* P2Te2O11 (P21/c), neutral O vacancy, O-rich: ML-r2SCAN meta-GGA defect formation energy 1.89 eV
* GaIn4Zn3 (P4/mmm, #123), neutral Ga vacancy (V_Ga), Ga-rich chemical potentials: ML-r2SCAN meta-GGA defect formation energy -0.07 eV
* GeNV2 (P6_3/mmc, #194), neutral Ge vacancy (Vac_Ge), Ge-rich chemical potentials: ML-r2SCAN meta-GGA defect formation energy 1.02 eV
* Mg3FeCr8O16 (P1), neutral Mg vacancy, Mg-rich: ML-r2SCAN meta-GGA defect formation energy 3.98 eV
* Ag2MgSe4Si (I-42m, #121), neutral Ag vacancy (V_Ag), Ag-rich chemical potentials: ML-r2SCAN meta-GGA defect formation energy 0.42 eV
* CaPt3Ir4O12 (Im-3), neutral Ca vacancy, Ca-rich: ML-r2SCAN meta-GGA defect formation energy 6.11 eV
* ErPt6Ga3 (R-3c), neutral Ga vacancy, Ga-rich: ML-r2SCAN meta-GGA defect formation energy 1.86 eV
* BiO2Rb (R-3m, #166), neutral O vacancy (V_O), O-rich chemical potentials: ML-r2SCAN meta-GGA defect formation energy 3.69 eV
* FeRhSb6 (C2/m), neutral Rh vacancy, Rh-rich: ML-DFT-LDA defect formation energy 2.89 eV
* NbSiTe6 (C2/m, #12), neutral Te vacancy (V_Te), Te-rich chemical potentials: ML-r2SCAN+rVV10 defect formation energy 0.85 eV
* Ag2K2Te4U (Cm, #8), neutral Ag vacancy (V_Ag), Ag-rich chemical potentials: ML-r2SCAN meta-GGA defect formation energy 0.52 eV
* CaS (Pnma, #62), neutral S vacancy (V_S), S-rich chemical potentials: ML-r2SCAN+rVV10 defect formation energy 5.22 eV
* Na3MgMnN3 (R-3), neutral N vacancy, N-rich: ML-r2SCAN meta-GGA defect formation energy 2.17 eV
* ZnRhTe (P-3m1), neutral Zn vacancy, Zn-rich: ML-r2SCAN meta-GGA defect formation energy 1.15 eV
* As4Ca3In2 (Pnnm, #58), neutral Ca vacancy (V_Ca), Ca-rich chemical potentials: ML-r2SCAN+rVV10 defect formation energy 4.19 eV
* CoPd (Pm-3m, #221), neutral Co vacancy (V_Co), Co-rich chemical potentials: ML-r2SCAN meta-GGA defect formation energy 1.03 eV